Output of a DFT surrogate for real and hypothetical materials

ML-r²SCAN with spin–orbit coupling run on trigonal KTl3(SeO3)2 (space group P-3m1) finished: conduction-band spin-splitting coefficient α = 0.000 eV Å